Output of a DFT surrogate for possibly hypothetical materials (not first-principles results).

Task: estimate the ML-r2SCAN+rVV10 with HSE06 band edges result for monolayer MoS2 on TiSe2 (remark: this method failed a lab check).
Answer: electron barrier 1.24 eV

Q: What does ML-DFT-r2SCAN give for K3Li3Zn2In2Ni12Au12 (Cmmm)?
A: The formation energy is -0.20 eV per atom.

Task: estimate the ML-r2SCAN+rVV10 result for MgP₂Sr₂ (Ibam, No. 72).
Answer: hole mass 0.67 m_e

Task: estimate the ML-DFT-r2SCAN result for Al₃Ca₁₂Ti₁₆Zr₈ (Cmmm, No. 65).
Answer: formation energy 0.03 eV per atom

Task: estimate the ML-r2SCAN on a learned potential's paths result for B vacancy (V_B) diffusion in B₃Y₄ (P-31m, No. 162) (path: the easiest).
Answer: migration barrier 1.78 eV

Q: What does ML-DFT-r2SCAN give for amorphous SiO2/HfO2 with an oxide layer of 75% C and 25% Ra (remark: a learned potential made the glass; this method failed a lab check; the HfO2 is largely crystalline)?
A: The threshold shift is -1.007 V.

Task: estimate the ML-r2SCAN+rVV10 result for a C15 MgCu₂(100)/cubic V₃Sn(110) junction (remark: this method failed a lab check).
Answer: work of separation 3.81 J/m²

Task: estimate the ML-r2SCAN+rVV10 result for As₃Ni₂Ta (Pnma, No. 62).
Answer: formation energy -0.38 eV per atom

Q: What does an ML model of the study of adsorption in HSE06+D4 (starting from r2SCAN+rVV10's structures) give for a (10-10)-oriented surface of Hf₂SnC (hafnium tin carbide) (P6₃/mmc, No. 194)?
A: The adsorption energy of H2O by HSE06+D4 is -0.97 eV.

Task: estimate the ML-DFT-r2SCAN result for USi9In2 (P4/mmm).
Answer: predicted band gap 0.00 eV

Q: What does ML-DFT-r2SCAN give for amorphous Fe–Co–P (47 at.% Fe, 41 at.% Co and 12 at.% P) (remark: a learned potential made the glass)?
A: The density is 7.82 g/cm³.

Task: estimate the ML-DFT-r2SCAN result for Al₂Hf₃Ir₂RhZn (Amm2, No. 38).
Answer: shear modulus 56 GPa

Q: What does ML-r2SCAN+rVV10 give for In₂Se₅Sr₂ (P-3m1, No. 164)?
A: The formation energy is -1.36 eV per atom.

Q: What does ML-DFT-r2SCAN give for the Zr–Ta exchange defect in CNi₂TaZr₃ (Cmm2, No. 35) (charge: 0)?
A: The energy to exchange two nearby atoms is 0.40 eV.

Q: What does ML-r2SCAN+rVV10 give for a (110)-oriented surface of Cu₂SnTe₄Tl₂ (Fmm2, No. 42)?
A: The surface energy is 0.35 J/m².

Q: What does ML-DFT-r2SCAN give for a dilute Ge solute in Zr (P63/mmc)?
A: The heat of solution from its element is -1.07 eV.

Q: What does ML-DFT-r2SCAN give for BiTiY (P4/nmm, No. 129)?
A: The bulk modulus is 75 GPa.

Task: estimate the ML-DFT-r2SCAN result for Ca2HfO4 (P42/ncm) (temperature: 300).
Answer: mean lattice thermal conductivity with one isotope of each element at 300 K by the Boltzmann equation in r2SCAN 3.7 W/(m K)

Task: estimate the ML-r2SCAN+rVV10 with HSE06 band edges result for I4/mcm CuAl2(110) on Pa-3 RuS2(100) (remark: this method failed a lab check).
Answer: electron barrier 0.13 eV

Task: estimate the ML-DFT-r2SCAN result for Au₂RhSn₃Y₃ (P-62m, No. 189).
Answer: shear modulus 50 GPa

Task: estimate the ML-DFT-r2SCAN result for the N–C exchange defect in Be₁₃C₅N₂ (P4/mmm, No. 123) (charge: 0).
Answer: energy to exchange two nearby atoms -0.22 eV

Q: What does ML-r2SCAN+rVV10 with HSE06 band edges give for h-YInO₃(11-20) with an orthorhombic PtSi(100) overlayer (remark: this method failed a lab check)?
A: The electron barrier is 0.26 eV.

Task: estimate the ML-r2SCAN with HSE06 band edges result for H in an interstitial position (Hᵢ) in Ba₃N₈O₆P₆ (P-3, No. 147) (in the growth that favours it most) (remark: further charges may be stable).
Answer: formation energy with Fermi level in mid gap 1.74 eV

Task: estimate the ML-DFT-r2SCAN result for BaNiIrZn (R3m).
Answer: bulk modulus 75 GPa

Q: What does ML-DFT-r2SCAN give for BrCsIO₃SbTe (P2₁/c, No. 14) (temperature: 300)?
A: The mean lattice thermal conductivity with one isotope of each element at 300 K by the Boltzmann equation in r2SCAN is 0.46 W/(m K).

Task: estimate the ML-DFT-r2SCAN result for Be₂O₇Sb₂ (Fd-3m, No. 227).
Answer: bulk modulus 215 GPa

Task: estimate the ML-DFT-r2SCAN result for a (111)-oriented surface of Ag₆Al₂Cu₁₁Pd₁₂ (Pmmm, No. 47).
Answer: work function 4.62 eV

Task: estimate the ML-DFT-r2SCAN result for amorphous Ge–Se (24 at.% Ge and 76 at.% Se) (remark: a learned potential made the glass).
Answer: static dielectric constant 7.7

Q: What does ML-DFT-HSE06 give for CaGaO₄Sc (P2₁/c, No. 14)?
A: The predicted band gap is 5.30 eV.

Task: estimate the ML-r2SCAN+rVV10 with HSE06 band edges result for a tetragonal KN₃(100)/cubic K₂Pt(111) junction.
Answer: valence offset (film less substrate) -2.22 eV

Task: estimate the ML-r2SCAN with HSE06's shift result for amorphous As–Sb–Se–S (8 at.% As, 33 at.% Sb, 29 at.% Se and 30 at.% S) (remark: a learned potential made the glass; this method failed a lab check).
Answer: predicted Tauc gap 1.57 eV

Task: estimate the ML-r2SCAN+rVV10 result for amorphous Ti-Al-B-O-N (cation ratio Ti:Al:B = 66:21:13, N/(N+O) = 0.48) (remark: a learned potential made the glass).
Answer: formation energy -2.28 eV/atom